Machine-learning estimates.

Compound  Symmetry  Functional  Energetic preference for ferromagnetism over the lowest-lying alternative ordering [meV per magnetic atom]
NaZn6Co16TcO56  P1  ML-r2SCAN  -5
Ba6NiSn2Rh4  I-4  ML-r2SCAN  -2